ML-r²SCAN predicts that tetragonal ZnCu$_{4}$Pd$_{4}$ (I4/mmm) has a DOS(E$_{F}$) of 0.301 per eV per atom.